Li2PbO3 (Cmc21) | ML-r2SCAN | (e$_{31}$,f²/ε)_max 11.23 GPa
Pm-3m YbIn(111) on Fm-3m VN(100) | ML-r2SCAN+rVV10 | contact potential difference V$_{CPD}$ -0.49 eV
Ba$_4$N$_2$S (#63) | ML-HSE06 | Δn 0.124
Pm-3m ScF3(110) on Fm-3m CeO2(110) | ML-r2SCAN+rVV10 with HSE06 band edges | E$_c$(film) - E$_c$(substrate) 2.48 eV
V2Ni6BP4Pd2 (P4mm) | ML-r2SCAN | vibrational contribution to the free energy at 298 K 8 meV/atom
amorphous tantalum silicon titanium oxynitride (Ta$_{0.78}$Si$_{0.15}$Ti$_{0.07}$O$_{1.89}$N$_{0.333}$) | ML-r2SCAN+rVV10 (remark: a learned potential made the glass) | mean cationic coordination number ⟨CN⟩ 5.27
TiGaCo$_5$ (#123) | ML-r2SCAN | P(E$_F$) -60 %
Ba$_3$Zn$_3$V$_2$TeO$_{14}$ (#150) | ML-r2SCAN | hole effective mass along the c axis 4.5 m0
Rb$_2$TiO$_3$ (rubidium metatitanate) (#15) | ML-r2SCAN | binding energy of the hole polaron 328 meV
Ba2ZrOsO6 (C2/m) | ML-r2SCAN | P(E$_F$) -98 %
ordered In$_{0.25}$Ga$_{0.75}$As (#31), (010) facet | ML-r2SCAN+rVV10 | predicted E$_g$(surface) 0.67 eV
TlSe (I4/mcm), at 300 K | ML-r2SCAN+rVV10 | thermal-conductivity-weighted median phonon lifetime 2.83 ps
Mn$_5$Ag$_2$Ge (#139) | ML-r2SCAN | perceptual lightness L* 77.3
MoNi$_2$Ru (#119) | ML-r2SCAN | ρλ product along the least favorable axis 10.2 ×10⁻¹⁶ Ω m²
Hf$_4$ZnNi$_2$Rh$_2$ (#12) | ML-r2SCAN | plasmonic FOM (−Re ε/Im ε) at 633 nm 0.04
CaNi$_4$AgSnIr (#139) | ML-r2SCAN | fraction of incident sunlight absorbed by an opaque specimen 38.5 %
CsK3RbH5 (Immm) | ML-r2SCAN+rVV10 | hole effective mass along the c axis 1.77 m0
Cs2PtBr6 (Fm-3m) | ML-r2SCAN and r2SCAN+rVV10 | highest LO frequency of the IR-active modes 228 1/cm
CaY$_2$Mg$_{30}$Pd$_3$ (#11) | ML-r2SCAN | stiffness matrix element C$_{13}$ 27 GPa
CdZnGe$_2$P$_4$ (#25) | ML-r2SCAN | sum of infrared (IR) band intensities 2004 km/mol
Fe(H2VO4)3 (R-3c) | ML-r2SCAN+U | m$_e$* (DOS) 15.6 m0
Sc$_2$Fe$_6$P (#225) | ML-r2SCAN | interband ε$_2$ at 2 eV 22.5
NaGeSe2 (P3m1), at 300 K | ML-r2SCAN+rVV10 | isochoric heat capacity per unit volume 1.57 MJ/(m³ K)
NiPtCu$_2$ (#12) | ML-r2SCAN | plasmonic FOM (−Re ε/Im ε) at 633 nm 0.52
LaSi$_3$Zn$_4$ (#123) | ML-r2SCAN | formation energy per atom including spin-orbit coupling -0.32 eV/atom
Lu$_{11}$Sc$_5$O$_{24}$ (#5) | ML-r2SCAN | mean longitudinal optical phonon energy 74.2 meV
YAl$_2$Cu$_9$ (#194) | ML-r2SCAN | vibrational contribution to the free energy at 298 K -18 meV/atom
Y$_2$CuAl$_7$ (#99) | ML-r2SCAN | interband ε$_2$ at 1 eV 46.1
BaSO4 (F-43m) | ML-r2SCAN | longitudinal wave speed c$_L$ 4.49 km s⁻¹
Lu11Sm5O24 (C2) | ML-r2SCAN | highest LO frequency of the IR-active modes 615 1/cm
KClF6 (C2/m) | ML-r2SCAN shifted to the HSE06 gap | ν$_d$ 16.3
Ti$_4$Zn$_6$Hg$_2$Pb$_3$ (#123) | ML-r2SCAN | modulus of elasticity 91 GPa